Estimates for ideal, clean interfaces

- cubic Mo$_3$Si(110)/orthorhombic SrZrO$_3$(001) stack: surrogate r²SCAN+rVV10 (remark: this method failed a lab check: work of separation) work of separation 2.1 J/m^2
- cubic LaMg(110)/hexagonal Zn(0001) stack: surrogate r²SCAN+rVV10 work of separation 1.9 J/m^2